- Ag2BaW2O8 (Immm), (150) surface: ML-DFT-r2SCAN surface energy σ 0.40 J m⁻²
- Cd₃Te₂S (P3m1, #156), Li substitutional on Cd (Li_Cd): an ML model of the study of a defect (r2SCAN+rVV10, against HSE06's band edges) (remark: further charges may be stable) defect formation energy for a midgap Fermi level, minimized over the allowed atomic chemical potentials 0.26 eV